Neural-network predictions.

| compound | functional | remark | hole barrier from the first layer into the second [eV] |
|---|---|---|---|
| interface of InxAl1−xAs (x = 0.9375) with InxGa1−xSb (x = 0.125), coherently strained to (110)-oriented InAs | ML-HSE06 + SOC | this method failed a lab check | -0.73 |
| interface of InAs1−xSbx (x = 0.125) with In0.375Al0.625As0.8125Sb0.1875, coherently strained to (001)-oriented InAs | ML-HSE06 + SOC | this method failed a lab check | 0.14 |
| interface of AlxGa1−xP (x = 0.75) with AlxGa1−xP (x = 0.6875), coherently strained to (001)-oriented GaP0.875Sb0.125 | ML-HSE06 + SOC | this method failed a lab check | -0.04 |
| interface of InP with Al0.3125Ga0.6875As0.9375Sb0.0625, coherently strained to (001)-oriented InP | ML-HSE06 + SOC | this method failed a lab check | -0.51 |
| interface of GaAs1−xSbx (x = 0.8125) with In0.3125Al0.6875As0.25Sb0.75, coherently strained to (001)-oriented InP | ML-HSE06 + SOC | this method failed a lab check | 0.23 |
| interface of Si0.65625Ge0.21875Sn0.125 with In0.0625Al0.9375As0.5625P0.4375, coherently strained to (001)-oriented GaAs | ML-HSE06 + SOC | this method failed a lab check | 0.90 |
| interface of AlAs with In0.5625Al0.4375As0.1875P0.8125, coherently strained to (001)-oriented GaAs | ML-HSE06 + SOC | this method failed a lab check | 0.00 |
| GaAs0.4375Sb0.5625/In0.5Al0.1875Ga0.3125As on In0.375Al0.625As(001) | ML-HSE06 + SOC | this method failed a lab check | 0.60 |
| interface of Al0.3125Ga0.6875As0.5625P0.4375 with InxAl1−xP (x = 0.125), coherently strained to (001)-oriented GaP | ML-HSE06 + SOC | this method failed a lab check | 0.69 |
| interface of Si1−xGex (x = 0.25) with Si1−xGex (x = 0.5625), coherently strained to (001)-oriented Ge | ML-HSE06 + SOC | this method failed a lab check | -0.15 |
| interface of InxGa1−xAs (x = 0.75) with GaAs1−xSbx (x = 0.1875), coherently strained to (001)-oriented InP | ML-HSE06 + SOC | this method failed a lab check | -0.20 |
| AlAs0.9375Sb0.0625/In0.0625Al0.9375P on GaAs(001) | ML-HSE06 + SOC | this method failed a lab check | 0.50 |
| Si0.59375Ge0.3125Sn0.09375/Si0.1875Ge0.8125 on GaAs(001) | ML-HSE06 + SOC | this method failed a lab check | -0.19 |
| interface of InxGa1−xAs (x = 0.5625) with InxAl1−xP (x = 0.9375), coherently strained to (001)-oriented AlAs0.375Sb0.625 | ML-HSE06 + SOC | this method failed a lab check | 0.41 |
| interface of InxAl1−xP (x = 0.6875) with InAs1−xPx (x = 0.375), coherently strained to (110)-oriented GaAs0.875Sb0.125 | ML-HSE06 + SOC | this method failed a lab check | -0.72 |
| interface of InAs1−xPx (x = 0.9375) with GaSb, coherently strained to (110)-oriented InP | ML-HSE06 + SOC | this method failed a lab check | -1.25 |